Surrogate-model predictions

At the surrogate r2SCAN+rVV10 level, cubic Ba₃SnO (111) with a rhombohedral Bi₃Se₄ (0001) overlayer shows a work of separation of 1.59 J/m².
At the surrogate r2SCAN+rVV10 level, Fm-3m Yb(100) on Fd-3m LaPt2(110) shows a work of separation of 2.7 J/m².
According to surrogate r2SCAN+rVV10, P63/mmc LiO(10-10) on P42/ncm AuI(001) has a work of separation of 0.28 J/m².
At the surrogate r2SCAN+rVV10 level, trigonal Ti₂O (0001) with a trigonal NiTe₂ (0001) overlayer shows a work of separation of 2.75 J/m².
According to surrogate r2SCAN+rVV10, hexagonal YCu₅ (10-10) with a tetragonal Ta₃B₂ (100) overlayer has a work of separation of 3.4 J/m².
At the surrogate r2SCAN+rVV10 level, tetragonal Cu₂ZnSnS₄ (100) with a tetragonal CaMoO₄ (001) overlayer shows a work of separation of 0.47 J/m².
According to surrogate r2SCAN+rVV10, tetragonal Ba₂Nb₅O₉ (001) with a hexagonal AuSn (10-10) overlayer has a work of separation of 1.05 J/m².
At the surrogate r2SCAN+rVV10 level, Os (0001) in contact with anti-anatase-type Mo₂N (100) (remark: this method has passed no lab check, and failed one on pairs that react) shows a work of separation of 4.39 J/m².
At the surrogate r2SCAN+rVV10 level, hexagonal NbGe₂ (0001) with a cubic ScRh₃ (111) overlayer shows a work of separation of 4.47 J/m².
At the surrogate r2SCAN+rVV10 level, orthorhombic TaB (010) with a cubic Mo (111) overlayer shows a work of separation of 5.44 J/m².
At the surrogate r2SCAN+rVV10 level, Al (001) in contact with TiO2-ended cubic perovskite-type SrTiO₃ (001) (remark: this method failed a lab check: a work of adhesion's change between two substrates) shows a work of separation of 1.19 J/m².
According to surrogate r2SCAN+rVV10, rhombohedral LaAlO₃ (01-12) with a cubic Ca (100) overlayer (remark: this method failed a lab check: work of separation) has a work of separation of 1.17 J/m².
According to surrogate r2SCAN+rVV10, Fm-3m Pd(110) on P-3m1 Er2O2Se(0001) (remark: this method failed a lab check: work of separation) has a work of separation of 1.45 J/m².
At the surrogate r2SCAN+rVV10 level, cubic NbN (100) with a cubic Nb₃Te (111) overlayer shows a work of separation of 2.65 J/m².
According to surrogate r2SCAN+rVV10, AgMg (110) in contact with rutile-type OsO₂ (101) (remark: this method has passed no lab check, and failed one on pairs that react) has a work of separation of 2.16 J/m².
According to surrogate r2SCAN+rVV10, cubic VIr₃ (111) with a trigonal Ta₂N (0001) overlayer has a work of separation of 6.16 J/m².
According to surrogate r2SCAN+rVV10, I4/mmm Pt2Si(112) on Fm-3m LuS(100) has a work of separation of 2.73 J/m².
According to surrogate r2SCAN+rVV10, hexagonal NbSi₂ (10-10) with an orthorhombic RuB₂ (001) overlayer has a work of separation of 4.85 J/m².
According to surrogate r2SCAN+rVV10, Pnma Sb2Se3(101) on Pnma BaH2(100) has a work of separation of 0.5 J/m².
At the surrogate r2SCAN+rVV10 level, CuPd(110) on Ga2O3(100) (β-gallia structure) (remark: this method failed a lab check: a work of adhesion's change between two substrates) shows a work of separation of 0.97 J/m².
At the surrogate r2SCAN+rVV10 level, P63/mmc Er(10-10) on I41/amd WB(001) shows a work of separation of 3.77 J/m².
According to surrogate r2SCAN+rVV10, tetragonal KN₃ (112) with a cubic Nb (110) overlayer (remark: this method failed a lab check: work of separation) has a work of separation of 0.78 J/m².
According to surrogate r2SCAN+rVV10, hexagonal Hf (10-10) with a cubic TiN (100) overlayer has a work of separation of 2.68 J/m².
At the surrogate r2SCAN+rVV10 level, orthorhombic MoO₃ (100) with a cubic BaNbO₃ (110) overlayer (remark: this method failed a lab check: work of separation) shows a work of separation of 1.92 J/m².